Estimated by a model fitted to DFT

When a vacancy on the oxygen sublattice adjacent to copper replacing beryllium in wurtzite BeO is calculated with ML-HSE06, the association energy (Cu_Be (q = -1) + V_O (q = 0) → (Cu_Be–V_O) (q = -1), positive means attraction) is 2.03 eV.

We ran ML-estimated HSE06 on tantalum diffusing interstitially in zinc blende AsB (F4̄3m) (-1 charge state) and found that its migration barrier is 2.56 eV.

When arsenic replacing titanium adjacent to aluminum replacing titanium in anatase O₂Ti (I4₁/amd) is calculated with ML-estimated HSE06, the association energy (neutral defects, positive means attraction) is 3.01 eV.

When tantalum diffusing interstitially in β-Ga₂O₃ (C2/m) (+1 charge state) is calculated with ML-estimated HSE06, the migration barrier is 1.15 eV.

We ran surrogate HSE06 on carbon at an interstitial site adjacent to calcium replacing aluminum in wurtzite AlN and found that its association energy (Ca_Al (q = -1) + Cᵢ (q = -1) → (Ca_Al–Cᵢ) (q = -2), positive means attraction) is 0.12 eV.

When bromine diffusing interstitially in zinc blende GaSb (F4̄3m) (-1 charge state) is calculated with estimated HSE06, the migration barrier is 0.94 eV.

We ran estimated HSE06 on phosphorus replacing zirconium adjacent to fluorine replacing oxygen in HfO₄Zr (Pc) (an ordered alloy) and found that its association energy (Fermi level at the host's own trapped hole's level, positive means attraction) is 0.14 eV.

When cobalt at an interstitial site adjacent to cadmium replacing tin in alpha-OSn is calculated with ML-estimated HSE06, the association energy (Cd_Sn (q = -2) + Coᵢ (q = +2) → (Cd_Sn–Coᵢ) (q = 0), positive means attraction) is 1.43 eV.

We ran ML-predicted r²SCAN on germanium diffusing interstitially in zinc blende GaP (F4̄3m) (neutral) and found that its migration barrier is 0.78 eV.

We ran ML-estimated HSE06 on potassium replacing indium adjacent to iodine replacing phosphorus in zinc blende InP (remark: shallow levels aren't counted) and found that its (+1/0) defect level above the top of the valence band is 0.07 eV.

When zirconium replacing gallium adjacent to arsenic replacing nitrogen in hexagonal GaN is calculated with estimated HSE06, the association energy (neutral defects, positive means attraction) is -0.14 eV.

We ran ML-predicted HSE06 on manganese replacing tin adjacent to cadmium replacing tin in rutile O₂Sn (remark: shallow levels aren't counted) and found that its (-1/-2) defect level above the top of the valence band is 2.07 eV.

When Nb on Zr's site next to interstitial Co in monoclinic ZrO2 (P21/c) is calculated with surrogate HSE06, the association energy (Fermi level at the host's own trapped hole's level, positive means attraction) is -0.33 eV.

When tungsten replacing hafnium adjacent to lithium replacing hafnium in baddeleyite-type HfO₂ is calculated with ML-HSE06 (remark: shallow levels aren't counted), the (-2/-3) defect level below the bottom of the conduction band is 1.41 eV.

We ran ML-HSE06 on nitrogen at an interstitial site adjacent to copper at an interstitial site in B4 OZn and found that its association energy (neutral defects, positive means attraction) is 1.92 eV.

We ran estimated r²SCAN on La migration by the interstitial mechanism in LiTaO3 (R3c) (rhombohedral, charge +3) and found that its migration barrier is 3.06 eV.

When carbon at an interstitial site adjacent to gallium replacing boron in hexagonal BN is calculated with ML-HSE06, the association energy (neutral defects, positive means attraction) is 0.78 eV.

When O migration by the vacancy mechanism in C (Fd-3m) (diamond-cubic, on C's site, paired with a vacancy of C, charge 0) is calculated with ML-predicted HSE06, the migration barrier is 6.49 eV.

We ran ML-estimated HSE06 on nitrogen at an interstitial site adjacent to nitrogen replacing oxygen in hexagonal La₂O₃ (remark: shallow levels aren't counted) and found that its (+4/+2) defect level above the top of the valence band is 1.67 eV.

When Al on In's site next to P on In's site in CuAu-I ordered InGaAs2 (P-4m2) (an ordered alloy) is calculated with surrogate HSE06, the association energy (neutral defects, positive means attraction) is 0.06 eV.

We ran ML-HSE06 on Be on Si's site next to Li on Si's site in alpha-quartz SiO2 (P3221) (remark: shallow levels aren't counted) and found that its (-3/-4) defect level above the top of the valence band is 4.84 eV.

We ran estimated HSE06 on potassium at an interstitial site adjacent to molybdenum replacing indium in bixbyite In₂O₃ and found that its association energy (Mo_In (q = +1) + Kᵢ (q = +1) → (Mo_In–Kᵢ) (q = +2), positive means attraction) is -0.3 eV.

We ran estimated r²SCAN on bromine diffusing interstitially in zircon-type O₄SiZr (I4₁/amd) (-1 charge state) and found that its migration barrier is 0.14 eV.

We ran ML-estimated HSE06 on copper at an interstitial site adjacent to zirconium replacing aluminum in corundum (Al₂O₃) (remark: shallow levels aren't counted) and found that its (+2/+1) defect level above the top of the valence band is 5.42 eV.